ML-r2SCAN+rVV10 predicts that Cmc21 BaZnF4(010) on Pa-3 MgTe2(110) (remark: this method failed a lab check) has a work of separation of 0.61 J/m².
ML-r2SCAN+rVV10 gives amorphous B72Al16Si7Mg5 oxide (remark: a learned potential made the glass) a density of 2.07 g/cm³.